Machine-learning estimates, not calculations

wurtzite AlN (P63mc), O on N's site next to P on N's site; ML-estimated HSE (remark: shallow levels aren't counted); triple donor level (+3/+2) above E<sub>v</sub> 0.1 eV
α-gallium mononitride, C–N defect pair (C<sub>N</sub>–N<sub>i</sub>); ML-predicted HSE; binding energy of the complex (C<sub>N</sub><sup>+1</sup> + N<sub>i</sub><sup>+2</sup> ⇌ (C<sub>N</sub>-N<sub>i</sub>)<sup>+3</sup>, positive = bound) 3.26 eV
rhombohedral lanthanum aluminium oxide, Li–Mn defect pair (Li<sub>La</sub>–Mn<sub>i</sub>); ML-estimated HSE (remark: shallow levels aren't counted); double donor level (+2/+1) below E<sub>c</sub> 3.76 eV
c-elemental silicon, Li–Pd defect pair (Li<sub>Si</sub>–Pd<sub>Si</sub>); ML-predicted HSE; binding energy of the complex (Li<sub>Si</sub><sup>-1</sup> + Pd<sub>Si</sub><sup>0</sup> ⇌ (Li<sub>Si</sub>-Pd<sub>Si</sub>)<sup>-1</sup>, positive = bound) 2.03 eV